Machine-learning estimates, not calculations

| Compound | Theory | Remark | Work of separation [J/m²] |
|---|---|---|---|
| Sr(10-10) [P63/mmc] deposited on MoSi2(001) [I4/mmm] | estimated r²SCAN+rVV10 | - | 2.2 |
| LiCl(100) [Fm-3m] deposited on CaSnO3(010) [Pnma] | estimated r²SCAN+rVV10 | - | 0.71 |
| Ag3Sn(100) [Pmmn] deposited on NbSi2(10-10) [P6222] | estimated r²SCAN+rVV10 | - | 2.09 |
| RuO2(100) [P42/mnm] deposited on BaMg2P2(0001) [P-3m1] | estimated r²SCAN+rVV10 | this method failed a lab check: work of separation | 1.36 |
| NdPt2(110) [Fd-3m] deposited on NdScO3(100) [Pnma] | estimated r²SCAN+rVV10 | this method failed a lab check: work of separation | 1.82 |
| TaAs(001) [I41md] deposited on BaSe3(001) [P-421m] | estimated r²SCAN+rVV10 | this method failed a lab check: work of separation | 2.44 |
| TaSi2(10-11) [P6422] deposited on GaF3(01-12) [R-3c] | estimated r²SCAN+rVV10 | this method failed a lab check: work of separation | 0.88 |
| AuSn(0001) [P63/mmc] deposited on CoSi(100) [P213] | estimated r²SCAN+rVV10 | - | 2.35 |
| ScB2(11-20) [P6/mmm] deposited on Fe(111) [Im-3m] | estimated r²SCAN+rVV10 | - | 3.93 |
| Sn(101) [I41/amd] deposited on CaH2(100) [Pnma] | estimated r²SCAN+rVV10 | this method failed a lab check: work of separation | 0.72 |
| Ag(111) on TaN-ended TaN(10−11) (tungsten carbide structure) | estimated r²SCAN+rVV10 | this method has passed no lab check, and failed one on pairs that react | 2.07 |
| RuO2(100) [P42/mnm] deposited on Ga2Se3(010) [Cc] | estimated r²SCAN+rVV10 | this method failed a lab check: work of separation | 0.73 |